# Output of a DFT surrogate for possibly hypothetical materials

When olivine-type lithium nickel phosphate(100) surface is calculated with ML-r2SCAN meta-GGA, the ionization potential is 5.5 eV. We ran ML-r2SCAN meta-GGA on Dy4Bi2S9(001) surface (Pnma, No. 62) (remark: 4f levels left out) and found that its ionization potential is 5.8 eV. When a (10-10) slab of BaYO(BO3) (P-62m, No. 189) is calculated with ML-r2SCAN meta-GGA, the ionization potential is 4.8 eV. We ran ML-r2SCAN meta-GGA on K15Rb5Si3As9Pb12(010) surface (P1, No. 1) and found that its ionization potential is 2.5 eV. When the (001) surface of K2Sr3Bi4 (Pnma) is calculated with ML-r²SCAN+rVV10, the ionization potential is 2.6 eV. When Y8ZnCd3Se16(001) surface (P-4m2, No. 115) is calculated with ML-r²SCAN+rVV10, the ionization potential is 5.9 eV. When the (100) surface of Rb7Sm3YNp3Se6S8 (P-1) is calculated with ML-r²SCAN+rVV10 (remark: 4f levels left out), the ionization potential is 2.8 eV. We ran ML-r2SCAN meta-GGA on Cs3MnBeO4(100) surface (P21, No. 4) and found that its ionization potential is 1.6 eV.